Estimates for ideal, clean interfaces

Q: What does ML-r²SCAN+rVV10 give for a Pb(001) coating on C(110) (diamond structure) (remark: this method failed its lab check)?
A: The work of separation is 1.8 J/m².

Task: estimate the ML-r²SCAN+rVV10 result for L12 Ni₃Si(110) on monoclinic Te₂O₅(001) (remark: this method failed a lab check: work of separation).
Answer: work of separation 1.7 J/m²

Q: What does ML-r²SCAN+rVV10 give for Fm-3m Ir(100) on I4/mmm In(101)?
A: The work of separation is 3.9 J/m².

Q: What does ML-r²SCAN+rVV10 give for tetragonal AgAlS₂(101) on tetragonal Ba₄Sb₂O(001)?
A: The work of separation is 1.1 J/m².

Task: estimate the ML-r²SCAN+rVV10 result for tetragonal MoSi₂(001) on cubic LiBr(100) (remark: this method failed a lab check: work of separation).
Answer: work of separation 0.3 J/m²

Task: estimate the ML-r²SCAN+rVV10 result for hexagonal LaGa₂(0001) on cubic CdS(111)A (remark: this method failed a lab check: work of separation).
Answer: work of separation 2.6 J/m²

Task: estimate the ML-r²SCAN+rVV10 result for I41/amd HfSiO4(110) on F-43m InAs(100).
Answer: work of separation 0.5 J/m²

Q: What does ML-r²SCAN+rVV10 give for Fm-3m NiSi2(111) on P63/mmc Tl(10-11)?
A: The work of separation is 1.2 J/m².

Task: estimate the ML-r²SCAN+rVV10 result for Ta(110) on Y2O3(110) (bixbyite structure) (remark: this method failed a lab check: a work of adhesion's change between two substrates).
Answer: work of separation 1.8 J/m²

Task: estimate the ML-r²SCAN+rVV10 result for orthorhombic Co₂Si(001) on trigonal AlPO₄(101̄0) (remark: this method failed a lab check: work of separation).
Answer: work of separation 0.9 J/m²

Q: What does ML-r²SCAN+rVV10 give for Ag(111) on TiO2(110) (brookite structure) (remark: this method failed a lab check: a work of adhesion's change between two substrates)?
A: The work of separation is 0.7 J/m².

Task: estimate the ML-r²SCAN+rVV10 result for P6/mmm AlB2(0001) on Fm-3m CoSi2(111).
Answer: work of separation 2.3 J/m²

Q: What does ML-r²SCAN+rVV10 give for hexagonal PtSn(101̄0) on trigonal BeF₂(011̄1) (remark: this method failed a lab check: work of separation)?
A: The work of separation is 0.5 J/m².

Task: estimate the ML-r²SCAN+rVV10 result for tetragonal CuMnAs(001) on rhombohedral CuGaO₂(011̄2) (remark: this method failed a lab check: work of separation).
Answer: work of separation 1.4 J/m²

Q: What does ML-r²SCAN+rVV10 give for orthorhombic CoB(110) on cubic ZnAl₂O₄(100) (remark: this method failed a lab check: work of separation)?
A: The work of separation is 2.9 J/m².

Q: What does ML-r²SCAN+rVV10 give for antiperovskite Ti₃AlN(111) on trigonal ZrSe₂(0001) (remark: this method failed a lab check: work of separation)?
A: The work of separation is 1.7 J/m².